Read every value below as a machine-learned estimate of what the stated method would give, not as a calculation or measurement. Some random noise has been added.

Note that the estimated r2SCAN segregation energy (best interface site versus semiconductor bulk, negative values favour pile-up) for the PdSn3/Si(110) interface with the Be-on-Si substitution (remark: an idealized interface) is -1.11 eV.
The value we adopt for the estimated r2SCAN solute segregation energy (energy with the dopant at its preferred interface site less that with it in the semiconductor) of the amorphous La0.9Ga0.1O1.5/SiGe(001) heterointerface hosting substitutional Se on the Si site (remark: an idealized interface; a learned potential made the glass) is -0.4 eV.
If estimated r2SCAN is used for a single Hf interstitial placed at the ZrAs-on-Si(111) interface (remark: an idealized interface), the resulting dopant segregation energy (positive if the dopant prefers the semiconductor interior to every interface site) is -0.2 eV.
Note on YGa6 on Si(111) with an interstitial N atom at the interface (remark: an idealized interface): segregation energy (dopant energy at the best interface site minus that inside the semiconductor) with estimated r2SCAN is about -2.84 eV.
The estimated r2SCAN value of the segregation energy (best interface site versus semiconductor bulk, negative values favour pile-up) for the Zn_i defect at the interface of Si(111) with an overlayer of YGa (relaxed from COD 2310244) (remark: an idealized interface) is about -3.87 eV.
